These calculated values have been blurred a little, so none is exact.

Applied to Liᵢ-Mn_Ga in wurtzite GaN, approximate HSE06 gives the transition level above valence band (+2/+1) as 0.9 eV.
The value we adopt for the approximate HSE06 segregation energy (from the interior of GaSb) of interfacial Ga-site Mg in the InAs/GaSb(001) heterostructure (sheet concentration of 1.33×10¹⁴ atoms/cm²) is 0.0 eV.
Next is Cu as an interstitial at the interface of GaAs on Ge(001) (1.55×10¹⁴ per cm²) (remark: another sort of site lies lower), where approximate HSE06 puts the segregation energy (from the interior of Ge) at about -0.1 eV.
The entry for the Zn-for-Ga or Zn-for-In substitution at the heterointerface of In₀.₂₅Ga₀.₇₅N on (0001)-oriented GaN (sheet concentration of 2.85×10¹⁴ atoms/cm²) records the approximate r2SCAN energy relative to the main interface site (in place of Ga, in the first atomic layer of GaN) as 0.00 eV.
This section concerns Cl in an interfacial interstitial site of the Si-on-Si₀.₇₅Ge₀.₂₅(001) heterostructure (sheet concentration of 0.83×10¹⁴ atoms/cm²) (remark: the alloy is an ordered stand-in), whose segregation energy (from the interior of Si0.75Ge0.25) in approximate r2SCAN is about -0.09 eV.
Using approximate dielectric-dependent hybrid + spin-orbit coupling, we find that the electron barrier from the first layer into the second for NaTaₓSb₁₋ₓO₃ (x = 0.25)/YGaO₃ (substrate: SrTiO₃(001)) (remark: this method failed a lab check: barrier for electrons) is about 2.25 eV.
The approximate r2SCAN result for the migration barrier (along [0 0 1]) of diffusion of interstitial zinc in α-quartz O₂Si (2+ charge state) is about 0.21 eV.
The approximate r2SCAN result for the energy relative to the main interface site (in place of Ga, in the interior of Al0.25Ga0.75As) of the Mn-for-Al or Mn-for-Ga substitution at the heterointerface of Al₀.₂₅Ga₀.₇₅As on (001)-oriented GaAs (sheet concentration of 1.56×10¹⁴ atoms/cm²) is 0.01 eV.
For a system consisting of Re migration by the vacancy mechanism in Pt (Fm-3m, fcc, on Pt's site, paired with a vacancy of Pt), the approximate r2SCAN top of the highest hop in which the guest moves is 2.7 eV.
For a system consisting of vacancy-mediated copper diffusion on the tantalum sublattice in bcc Ta, the approximate r2SCAN activation energy of diffusion is about 3.85 eV.
Density functional theory with approximate r2SCAN puts the segregation energy at the deepest site for W solute in Ir at 600 K at -0.41 eV.
